This document contains no calculations or measurements, only machine-learned estimates of what each named method would give. Some random noise has been added.

ML-estimated hybrid DFT (HSE06) predicts the binding energy (positive if they attract) (between neutral defects) for Au on Ge's site next to Au on Si's site in zinc-blende SiGe (F-43m, an ordered alloy) to be 0.6 eV.
In the ML-estimated hybrid DFT (HSE06) description of the GeSnV cluster in silicon (Si), the total neutral-cluster binding energy is 1.7 eV.
The ML-estimated hybrid DFT (HSE06) result for the neutral-interstitial binding energy of a cluster of three Sb substituted next to a vacancy in diamond-cubic Ge (Fd-3m) with Hf at an interstitial site attached is about 1.88 eV.
For H on Ge's site next to interstitial Pt in diamond-cubic Ge (Fd-3m), we find the ML-estimated hybrid DFT (HSE06) binding energy (positive if they attract) (between neutral defects) to be about 3.03 eV.
ML-estimated hybrid DFT (HSE06) predicts the E$_{bind}$ (isolated defects minus complex) for neutral pair from neutral constituents for Pd$_{i}$-Ti$_{Si}$ in Si to be 2.4 eV.
Going by ML-estimated hybrid DFT (HSE06), the binding energy (isolated defects minus complex) for neutral defects for Fe on Si's site next to Mn on Si's site in zinc-blende SiGe (F-43m, an ordered alloy) should be about 0.4 eV.
Our ML-estimated hybrid DFT (HSE06) estimate of the binding energy (positive if they attract) (between neutral defects) for a complex of the Ti interstitial and substitutional Cl (Ti(i)–Cl(Ge)) in diamond-cubic Ge is about 2.5 eV.
The ML-estimated hybrid DFT (HSE06) data give the cluster binding energy (isolated neutral vacancy and dopants minus the neutral cluster) for a monovacancy with two Al and two Te substituted in its first shell in diamond-cubic Ge (Fd-3m) as about 5.5 eV.
The value we adopt for the ML-estimated hybrid DFT (HSE06) binding energy (positive means attraction) for neutral defects of S on Si's site next to Te on Si's site in diamond cubic Si (Fd-3m) is about 1.6 eV.
Method: ML-estimated hybrid DFT (HSE06); property: binding energy (positive if they attract) (between neutral defects); structure: the Bi-In pair (Bi_Si–In_Si) in Si; value: 1.8 eV.
Within the ML-estimated hybrid DFT (HSE06) approximation, the binding energy (energy released on pairing) for neutral pair from neutral constituents for the (Ru$_\text{i}$ + N$_\text{Si}$) complex in diamond cubic Si (Fd$\bar{3}$m, cubic) takes the value about 1.7 eV.
When the Al_i defect bound to the ZnV cluster in diamond cubic Si (Fd-3m) is treated with ML-estimated hybrid DFT (HSE06), the interstitial detachment energy (cost of moving the added interstitial far from the cluster, all species neutral) is 5.01 eV.
The short answer is that the ML-estimated hybrid DFT (HSE06) binding energy for neutral pair from neutral constituents (energy cost of separating the pair) for the (Cu_{Si}–Ru_{Si}) defect complex in zinc-blende Si0.5Ge0.5 (F-43m, an ordered alloy) is 0.29 eV.
Going by ML-estimated hybrid DFT (HSE06), the overall cluster binding energy (all species neutral, positive when more stable than the fully separated parts) for a vacancy with three Ge and one Sn on neighbouring lattice sites in diamond cubic elemental silicon (Fd-3m) should be 2.6 eV.
When an interstitial Ni atom held at a vacancy whose nearest neighbours include one Mg in diamond-cubic germanium (remark: all defects neutral) is treated with ML-estimated hybrid DFT (HSE06), the incremental interstitial binding energy is about 2.3 eV.
